Surrogate-model predictions

3C-SiC [F-43m], Mg on Si's site next to interstitial K
functional: ML-HSE06 hybrid DFT
remark: shallow levels aren't counted
(−1/0) thermodynamic transition level above the valence band edge: 0.63 eV

monoclinic HfO2 [P21/c], N on O's site next to Re on Hf's site
functional: ML-predicted HSE06 hybrid DFT
binding energy of the complex for neutral pair from neutral constituents (isolated defects minus complex): 2.88 eV